Rough figures, taken from calculations and perturbed at random

α-GaN, C–Ca complex (C<sub>Ga</sub>–Ca<sub>Ga</sub>) by approximate HSE06 → binding energy (positive if they attract) (C_Ga(+1) + Ca_Ga(-1) → C_Ga–Ca_Ga(0)) 1.39 eV
h-BN, boron–nitrogen divacancy (V<sub>B</sub>–V<sub>N</sub>) by approximate HSE06 (remark: the host may rearrange around v_B–v_N(+1)) → transition level above valence band (+1/0) 0.41 eV